Machine-learning estimates, not calculations

I4/m Nb5Se4 (110) on top of Fm-3m scandium nitride (100) by surrogate r²SCAN+rVV10 (remark: this method failed a lab check: work of separation) → work of separation 1 J m⁻²